Machine-learning estimates (not calculations).

Crystal; Symmetry; System; Functional; Result
La4VF10; C2/m, no. 12; at 300 K; ML-r2SCAN+U; lattice thermal conductivity along the c axis 2.49 W/(m·K)
AgLaO2; Cm; -; ML-r2SCAN+rVV10 shifted to the HSE06 gap; Δn (long-wavelength limit) 0.055